- non-crystalline 58.7Ta2O5·30.2SiO2·11.1HfO2: ML-r2SCAN+rVV10 (remark: a learned potential made the glass) formation energy relative to the pure elements -3.0 eV/atom
- amorphous Lu67Fe18Ti15 oxide: ML-r2SCAN+rVV10 (remark: a learned potential made the glass) formation energy relative to the pure elements -3.4 eV/atom